Rough figures, taken from calculations and perturbed at random

monoclinic ZrO2 (P21/c), nearest-neighbor pair of a H atom at an interstitial site and Sr replacing a Zr atom | approximate HSE06 (remark: the host may rearrange around Sr_Zr(0)) | neutral complex dissociation energy 3.89 eV
HfSiO4 (I41/amd), single P atom replacing Si in the first coordination shell of P occupying one Si site | approximate HSE06 | binding energy of the neutral pair 1.71 eV
α-quartz SiO2, Ga on the Si site next to substitutional Sn on the Si sublattice | approximate HSE06 (remark: some electrons of Ga_Si–Sn_Si(-2) may be the host's own) | -1/-2 charge-state transition energy above the VBM 7.31 eV
rutile GeO2 (P42/mnm), single Al atom replacing Ge immediately neighbouring a single As atom replacing Ge | approximate HSE06 (remark: at or just beyond a band edge in HSE06) | 0/-2 transition level relative to the CBM (downward) -0.85 eV
diamond cubic Si (Fd-3m), B on Si's site next to Ga on Si's site | approximate HSE06 | binding energy (positive if they attract) (Fermi level at the conduction band's bottom) -0.18 eV
wurtzite GaN, complex of a V_Ga vacancy and a F_i interstitial | approximate HSE06 (remark: v_Ga–F_i(0) can rearrange into a lower defect; v_Ga–F_i can rearrange into a lower defect) | thermodynamic charge transition level (0/-1) from the valence band 1.63 eV
ZnTe (F-43m), Cl at a Te site beside Al replacing a Zn atom | approximate HSE06 (remark: the host may rearrange around Al_Zn–Cl_Te(0); Al_Zn–Cl_Te can rearrange into a lower defect; the host may rearrange around Cl_Te(-1)) | binding energy of the 0 complex 0.98 eV
zinc-blende GaP (F-43m), Cd on Ga's site next to Mg on Ga's site | approximate HSE06 | transition level for -1/-2 relative to the VBM 0.24 eV
zinc-blende CdTe, In at a Cd site next to Na at a Cd site | approximate HSE06 | association energy for In_Cd(+1) + Na_Cd(-1) → In_Cd–Na_Cd(0) 0.38 eV
monoclinic HfO2, In substituting for Hf next to N substituting for O | approximate HSE06 | binding energy (positive if they attract) (between neutral defects) 1.42 eV
cubic BN, He(i) in charge state 0 | approximate r2SCAN | kinetic barrier to long-range diffusion (in all three dimensions) 2.33 eV
TaN (P-6m2), diffusing He interstitials, WC-type | approximate r2SCAN | migration barrier (along [0 0 1]) 1.15 eV
zinc-blende SiC, O_C-V_Si pair | approximate HSE06 | ε(0/-1) above the valence band maximum 2.19 eV
wurtzite AlN, Y-on-Al substitution as a nearest neighbour of the Y-on-Al substitution | approximate HSE06 | binding energy (positive if they attract) (Y_Al(0) + Y_Al(0) + e⁻ → Y_Al–Y_Al(-1)) -0.13 eV
α-SnO (P4/nmm), potassium replacing a tin atom beside potassium in place of one tin atom | approximate HSE06 | pair binding energy at total charge -2 0.08 eV
β-Si3N4, hafnium at a silicon site next to magnesium in place of one silicon atom | approximate HSE06 | 0/-1 ionization level above the VBM 0.72 eV
ZrSiO4 (I41/amd), silicon vacancy paired with an extra, interstitial hydrogen atom | approximate HSE06 (remark: v_Si can rearrange into a lower defect) | binding energy (positive if they attract) (Fermi level at mid-gap) 3.62 eV
zinc-blende AlAs (F-43m), Si atom occupying an Al site paired with the As vacancy | approximate HSE06 (remark: Si_Al–v_As can rearrange into a lower defect) | binding energy (positive if they attract) (between neutral defects) 1.29 eV
GaAs (F-43m), interstitially diffusing Ru, q = 0, zinc-blende, unpaired electrons: 2 | approximate HSE06 (remark: The search reached its limit of time before it had tried every likely hop, so a lower path is likelier than usual) | energy barrier for diffusion (excluding formation) (in all three dimensions) 0.78 eV
diamond-cubic Ge (Fd-3m), V_Ge-V_Ge complex | approximate HSE06 | thermodynamic -3/-4 level above the valence band 0.55 eV
fcc Ni, interstitially diffusing C | approximate r2SCAN | rate-limiting migration barrier (in all three dimensions) 1.94 eV
theta-Al2O3 (C2/m), Si at a site normally held by Al and a single Ga atom replacing Al on neighbouring sites | approximate HSE06 | transition level for +1/-1 relative to the VBM 5.77 eV
monoclinic Ga2O3, Sn_Ga-Ti_Ga complex | approximate HSE06 | binding energy with pair and constituents neutral 0.06 eV
cuprite (Cu2O), substitutional Mg on the Cu site and the Cl-on-O substitution on neighbouring sites | approximate HSE06 (remark: Cl_O–Mg_Cu can rearrange into a lower defect) | binding energy (positive if they attract) (Cl_O(+1) + Mg_Cu(+1) → Cl_O–Mg_Cu(+2)) -0.06 eV
rhombohedral LaAlO3 (R-3c), N on O's site next to N on O's site | approximate HSE06 | pair binding energy (N_O(0) + N_O(+1) → N_O–N_O(+1)) 2.44 eV
bromellite (BeO), complex of boron replacing a beryllium atom and a F_O substitution | approximate HSE06 (remark: B_Be–F_O(-3) can rearrange into a lower defect; B_Be–F_O can rearrange into a lower defect) | charge-conserving binding energy for B_Be(-2) + F_O(-1) → B_Be–F_O(-3) 2.94 eV
HfZrO4 (Pc), nearest-neighbor pair of a C_O substitution and an Al_Hf substitution, an ordered alloy | approximate HSE06 (remark: the host may rearrange around Al_Hf–C_O(+5); Al_Hf–C_O(+5) may not be converged; the host may rearrange around C_O(+6); C_O(+6) may not be converged) | binding energy associated with Al_Hf(-1) + C_O(+6) → Al_Hf–C_O(+5) 2.89 eV
CuAu-type InGaAs2, S on As's site next to a vacancy of As, an ordered alloy | approximate HSE06 | binding energy (attraction positive) for S_As(+1) + v_As(+1) → S_As–v_As(+2) 0.22 eV
C (Fd-3m), nearest-neighbour configuration of one Be atom in place of a host C atom and the P-on-C substitution | approximate HSE06 | binding energy with the Fermi level at the conduction band's bottom 1.75 eV
cubic In2O3, C_O-Si_In pair | approximate HSE06 (remark: the host may rearrange around C_O–Si_In(+7); C_O–Si_In(+7) may not be converged; C_O–Si_In(+5) has rearranged away from the named sites; C_O–Si_In(+5) may not be converged) | ε(+7/+5) above the valence band maximum 1.17 eV
wurtzite ZnO (P63mc), 1NN complex of the V_Zn defect with the Cl_O substitutional defect | approximate HSE06 | binding energy at E_F = the valence band's top 0.71 eV
LiTaO3, +3 state of Mn interstitial, rhombohedral, unpaired electrons: 4 | approximate HSE06 | rate-limiting migration barrier (within the (0 0 1) plane) 1.34 eV